Estimates, from a fitted model

For each compound: ML-estimated lattice constant a [angstroms]; ML-estimated volume per atom [Å³]; ML-estimated bulk modulus [GPa]; ML-estimated Debye temperature [kelvins]; ML-estimated formation enthalpy [eV/atom]
Mn3La7O14H (space group R3c) | 7.99 14.39 116 350 -3.22
Zr5Pd3 (space group P63/mcm) | 7.35 19.70 127 210 -0.56
Na3H5Pd (space group P4/mbm) | 7.44 12.62 23.1 350 -0.29
SnGa2Ta2 (space group P4/mbm) | 6.33 17.62 145 310 -0.20
MnN2 (space group P42/mnm) | 3.920 10.87 110 500 0.06
As12Os4Sm (space group Im-3) | 8.53 18.11 146 350 -0.41
YbGe3 (space group P63/mmc) | 5.423 19.59 74 290 -0.45
Fe3ScC3 (space group P63mc) | 5.311 10.00 190 540 -0.21
RbBH3Cl (space group I-42m) | 6.83 16.61 13.8 220 -0.79
EuSi2Fe2 (space group I4/mmm) | 3.943 16.43 87 360 -0.51
ErCuS5 (space group P4/mmm) | 6.77 20.2 51 270 -0.92
CrMn0.7Co0.2Sr0.8O4 (space group Fd-3m) | 8.45 11.58 132 480 -2.45
PdYbP (space group F-43m) | 6.263 17.58 121 240 -1.23
Pd2.396Ru0.06Au0.704Sn0.84 (space group Pm-3m) | 3.957 16.01 157 240 -0.39
Ce12GePt7 (space group I4/mcm) | 10.89 26.2 64 160 -0.97
CoAsO4 (space group P42/mnm) | 4.790 10.92 99 490 -1.35
Sc0.1Sb1.89As0.02Fe0.97O4 (space group P42/mbc) | 9.02 15.45 51 270 -1.56
Os4YbAs12 (space group Im-3) | 8.72 18.07 144 330 -0.39
Ni7BaTb (space group P63/mmc) | 5.651 15.37 107 290 -0.20
LiYSe2 (space group R-3m) | 4.073 23.2 42.1 270 -1.93
Al2YbO2 (space group I4/mmm) | 3.648 13.63 111 440 -2.41
Cu0.35Zn0.65Cr2S4 (space group Fd-3m) | 10.52 17.52 93 370 -0.90
La0.743Fe2.8Co1.2Sb12 (space group Im-3) | 9.39 22.5 90 300 -0.21
Li3KSiO4 (space group I41/a) | 8.78 11.22 63 570 -2.62
Fe9Co10Te (space group Im-3m) | 5.572 12.13 183 430 -0.10
HgSnSr (space group P63/mmc) | 4.850 28.8 40.5 190 -0.54
CoEu2S4 (space group P4/ncc) | 8.49 21.3 66 260 -1.65
Ti3Pd3.4Rh0.6 (space group I4/mmm) | 3.553 15.14 164 290 -0.62
Bi5Ni3Zn (space group P63/mcm) | 8.30 21.7 69 170 -0.09
NiGaO2 (space group R-3m) | 2.893 10.42 195 500 -1.60
Dy(HS)3 (space group P63/m) | 8.24 15.09 37.7 290 -0.99
Ho8Ge30N16 (space group Pm-3n) | 7.19 16.25 103 360 -0.45